Surrogate-model predictions

## 3C-SiC (F-43m), S substituting for Si as a nearest neighbour of the Li interstitial
ML-estimated HSE06 results
remark: shallow levels aren't counted
distance of the +3/+2 level below the conduction band: 1.23 eV